Neural-network predictions for real and hypothetical materials (not calculations):

| compound | method | remark | unrelaxed interfacial separation energy per unit area [J m⁻²] |
|---|---|---|---|
| interface between crystalline W3AlN4 and a-HfSiO4, with 7 O/nm² at the interface | ML-r2SCAN | a learned potential made the glass | 2.87 |
| interface between Bi3Pt and a-Al2O3 | ML-r2SCAN | a learned potential made the glass | 0.17 |